Rough figures, taken from calculations and perturbed at random.

Approximate HSE puts the binding energy E_b (energy cost of separating the pair) for Fermi energy at mid-gap for an oxygen-on-carbon substitution complexed with a titanium-on-silicon substitution in 4H-SiC at about 0.91 eV.
Density functional theory with approximate HSE puts the dopant energy difference (Si₀.₅Ge₀.₅ interior minus Si interior) for tellurium substituted for germanium or silicon at the interface of Si₀.₅Ge₀.₅ grown on Si(110) (1.19×10¹⁴ per cm²) (remark: the alloy is an ordered stand-in) at about -0.17 eV.
Property: band offset CBM(film) − CBM(substrate); system: tetragonal Ba₂PbO₄ (001) on top of monoclinic NdSe₂ (100) (remark: 4f levels left out); approximate r2SCAN+rVV10 with HSE06 band edges value: -0.91 eV.
The predicted binding energy E_b (energy cost of separating the pair) for (Sc_Hf–Sc_Hf)× formed from Sc_Hf× + Sc_Hf× for Sc on Hf's site next to Sc on Hf's site in monoclinic HfO2 (P21/c), using approximate HSE, is 1.18 eV.
The short answer is that the approximate r²SCAN E(solute at interface) − E(solute in bulk AlAs) for C in place of As at the interface of AlAs on GaAs(001) (1.56×10¹⁴ per cm²) is about -0.16 eV.
In approximate PBE0, the transition level ε(0/-1) measured from the VBM associated with a silver-on-zinc substitution in ZnO is 1.3 eV.
Here the binding energy E_b (energy cost of separating the pair) for neutral pair from neutral constituents for a lanthanum–oxygen divacancy in hexagonal La₂O₃ (remark: the host may rearrange around v_La–v_O(0); the host may rearrange around v_La(0)) is given by approximate HSE as about 5.65 eV.
In the approximate HSE description of a titanium-on-molybdenum substitution complexed with a sulfur vacancy in 2H-MoS₂ (P6₃/mmc), the binding energy E_b (energy cost of separating the pair) for neutral pair from neutral constituents is about 0.5 eV.
For reference, the approximate r²SCAN E_mig for 3D diffusion for C migration by the vacancy mechanism in Y3Al5O12 (Ia-3d, garnet, on O's site, paired with a vacancy of O, charge 0) is about 3.53 eV.
As for monolayer SnS on ZrN(100), the unrelaxed work of separation W_sep with approximate r2SCAN+rVV10 comes out at 1.0 J m-2.
Our approximate r²SCAN estimate of the unrelaxed work of separation for a crystalline Ta₃AlC₄/Al₂O₃ stack (remark: a learned potential made the glass) is 1.5 J m-2.
Based on approximate r²SCAN, the E(d = 4.91 Å) − E(nearest pair) for q = 0 (lowest found) for a calcium-on-zirconium substitution complexed with an oxygen vacancy in m-ZrO₂ is estimated at about 0.81 eV.
If approximate r2SCAN+rVV10 with HSE06 band edges is used for a vertical Mo₀.₂₅W₀.₇₅S₂/MoTe₂ heterostructure of monolayers, the resulting band offset CBM(top layer) − CBM(bottom layer) is -0.14 eV.
The entry for substitutional boron complexed with substitutional tin in cubic diamond (C) records the approximate r²SCAN E(d = 3.56 Å) − E(nearest pair) for q = -1 (lowest found) as about -1.2 eV.
This section concerns In for Si in plane 4 (site 4, with 4 Si as neighbours) at a contact of amorphous Ti0.50Si0.50 on Si, sample 3, whose electron Schottky barrier shift Δφ_Bn in approximate HSE06 + spin-orbit coupling is 0.74 eV.
Density functional theory with approximate HSE puts the energy of segregation from the germanium interior to the interface for S replacing Ge or Si at the interface between Ge and the Si(001) substrate (1.69×10¹⁴ per cm²) at 0.04 eV.
For the GeSn (Sn content 12.5%)/Ge heterojunction on Ge(110), the band offset CBM(second layer) − CBM(first layer) expected from approximate HSE06 + spin-orbit coupling is about 0.4 eV.
